{"compound": "TaNi2Ga–3C-SiC(110) interface", "method": "ML-r2SCAN with HSE06 band edges", "remark": "this method failed a lab check", "hole injection barrier [eV]": 1.6}
{"compound": "SrPdCu", "space_group": "#187", "method": "ML-r2SCAN", "ω_p,min [eV]": 4.0}